Machine-learning estimates, not calculations

ML-predicted r2SCAN+rVV10 gives tetragonal Hf3Te2(001) with a trigonal Sb2Te(0001) overlayer a W_sep of 0.32 J/m^2.
ML-predicted r2SCAN+rVV10 predicts that tetragonal MoO2(100) with an orthorhombic MoGe2(001) overlayer has a W_sep of 1.69 J/m^2.
ML-predicted r2SCAN+rVV10 predicts that the interface between CuAu(101) and W2B(101) (remark: this method has passed no lab check, and failed one on pairs that react) has a W_sep of 3.55 J/m^2.
ML-predicted r2SCAN+rVV10 predicts that face-centered cubic Al(100) with a hexagonal LaGa2(0001) overlayer has a W_sep of 2.15 J/m^2.
ML-predicted r2SCAN+rVV10 gives hexagonal BeO(10-10) with a hexagonal YB2(10-11) overlayer (remark: this method failed a lab check: work of separation) a W_sep of 1.05 J/m^2.
ML-predicted r2SCAN+rVV10 gives Al3Sc(111) on K-ended KMgF3(001) (cubic perovskite structure) (remark: this method failed a lab check: a work of adhesion's change between two substrates) a W_sep of 0.32 J/m^2.
ML-predicted r2SCAN+rVV10 predicts that the interface between TiAl(101) and MgWO4(−111) (remark: this method failed a lab check: a work of adhesion's change between two substrates) has a W_sep of 1.61 J/m^2.
ML-predicted r2SCAN+rVV10 predicts that tetragonal BaTe3(101) with a body-centered cubic Mo(110) overlayer (remark: this method failed a lab check: work of separation) has a W_sep of 2.39 J/m^2.
ML-predicted r2SCAN+rVV10 gives hexagonal MoS2(0001) with a trigonal BaMg2P2(0001) overlayer a W_sep of 0.49 J/m^2.
ML-predicted r2SCAN+rVV10 gives cubic CoSi(110) with a hexagonal Tm(0001) overlayer a W_sep of 3.87 J/m^2.
ML-predicted r2SCAN+rVV10 predicts that body-centered cubic Na(100) with a hexagonal Mg(0001) overlayer has a W_sep of 0.69 J/m^2.
ML-predicted r2SCAN+rVV10 gives Co(0001) on S-ended Ti2SC(0001) (211 MAX structure) (remark: this method has passed no lab check, and failed one on pairs that react) a W_sep of 2.09 J/m^2.
ML-predicted r2SCAN+rVV10 gives Fd-3m ZrMo2(100) on P63/mmc Tc(10-11) a W_sep of 5.32 J/m^2.
ML-predicted r2SCAN+rVV10 predicts that tetragonal Cu2ZnGeSe4(101) with a rhombohedral BaTiO3(11-20) overlayer has a W_sep of 0.75 J/m^2.
ML-predicted r2SCAN+rVV10 predicts that B1 KF(100) with a palmierite-type Ba3V2O8(01-12) overlayer has a W_sep of 0.4 J/m^2.
ML-predicted r2SCAN+rVV10 gives tetragonal HgCdTe2(112) [zincblende (110)] with a cubic CdTe(110) overlayer a W_sep of 0.72 J/m^2.
ML-predicted r2SCAN+rVV10 predicts that cubic K2PdCl6(111) with a hexagonal CaAgP(0001) overlayer has a W_sep of 1.51 J/m^2.
ML-predicted r2SCAN+rVV10 predicts that rhombohedral PdCoO2(0001) with a hexagonal Ru(0001) overlayer has a W_sep of 5.39 J/m^2.
ML-predicted r2SCAN+rVV10 gives cubic PrN(100) with an A15 Nb3Au(111) overlayer (remark: this method failed a lab check: work of separation) a W_sep of 2.51 J/m^2.
ML-predicted r2SCAN+rVV10 gives the interface between Na(110) and O-terminated PtCoO2(01−11) (remark: this method has passed no lab check, and failed one on pairs that react) a W_sep of 1.83 J/m^2.
ML-predicted r2SCAN+rVV10 predicts that B2 PrHg(110) with a hexagonal LaZn5(0001) overlayer has a W_sep of 2.16 J/m^2.
ML-predicted r2SCAN+rVV10 gives Pm-3m HoRh(110) on R-3m Ba3P2O8(0001) (remark: this method failed a lab check: work of separation) a W_sep of 0.88 J/m^2.
ML-predicted r2SCAN+rVV10 predicts that orthorhombic LaYO3(001) with a hexagonal NbB2(10-11) overlayer (remark: this method failed a lab check: work of separation) has a W_sep of 1.6 J/m^2.
ML-predicted r2SCAN+rVV10 gives tetragonal Mo5Si3(100) with a tetragonal Mn2Au(001) overlayer a W_sep of 4.33 J/m^2.
ML-predicted r2SCAN+rVV10 gives Pnma Ir2Si(010) on Pm-3m LaZn(110) a W_sep of 3.58 J/m^2.
ML-predicted r2SCAN+rVV10 gives 3C-Ag(100) with a pyrochlore Bi2Ru2O7(100) overlayer a W_sep of 1.17 J/m^2.
ML-predicted r2SCAN+rVV10 predicts that rhombohedral Ti2O3(01-12) with a face-centered cubic Pd(111) overlayer has a W_sep of 2.84 J/m^2.
ML-predicted r2SCAN+rVV10 gives matlockite-type BaHCl(001) with a cubic HfPdSn(100) overlayer a W_sep of 0.97 J/m^2.
ML-predicted r2SCAN+rVV10 gives Pm-3m BaSnO3(110) on Pm-3m Sr3BiN(110) a W_sep of 1.32 J/m^2.
ML-predicted r2SCAN+rVV10 gives P-Ti3AlC(100) with a face-centered cubic Al(110) overlayer a W_sep of 2.73 J/m^2.
ML-predicted r2SCAN+rVV10 gives P63/mmc Pm(0001) on Cmc21 MoP2(021) a W_sep of 2.87 J/m^2.
ML-predicted r2SCAN+rVV10 gives tetragonal PdHg(110) with a body-centered cubic V(110) overlayer a W_sep of 3.37 J/m^2.